At the ML-HSE level, Ca2AcTeO6 in I4/m shows a predicted band gap of 0.1 eV.

According to ML-HSE, C16F12CuN4O4 in C2/c has a predicted band gap of 3.3 eV.

At the ML-HSE level, LiRaB3S6 in C2/m shows a predicted band gap of 3.5 eV.

According to ML-HSE, La3Zr12ScN20 in P-1 has a predicted band gap of 1.6 eV.

According to ML-HSE, Ca3LaIn4 in Pbam has a predicted band gap of 0.0 eV.

At the ML-QSGW level, MgAl2Se4 in Pm shows a predicted band gap of 3.3 eV.

At the ML-HSE level, Cu2HgZn2Si2Se8 in P-4 shows a predicted band gap of 1.7 eV.

At the ML-GW (G₀W₀@r²SCAN) level, Ba2Mg2Sb2S in P4/mmm shows a predicted band gap of 1.4 eV.

At the ML-HSE level, Zr14Zn7Sb14Te3As in R-3m shows a predicted band gap of 0.0 eV.

According to ML-HSE, Ba5Au2As2S in C2/m has a predicted band gap of 1.2 eV.

At the ML-HSE level, YTaC2 in R-3m shows a predicted band gap of 0.0 eV.

According to ML-HSE, C6H5FO in P2_12_12_1 has a predicted band gap of 4.6 eV.

At the ML-HSE level, Sr2SnRuO6 in Fm-3m shows a predicted band gap of 1.3 eV.

According to ML-HSE, CaCr3O(AsO4)3 in P21/m has a predicted band gap of 3.6 eV.

At the ML-HSE level, CeTl3BiRuO6 in Pc shows a predicted band gap of 1.3 eV.

According to ML-HSEsol, Pb11AgSn4Te16 in Cm has a predicted band gap of 0.0 eV.